Estimates, from a fitted model

We note that AgBi0.2Sb0.8Te2 has an ML-estimated thermal conductivity of 0.025 W/(cm K).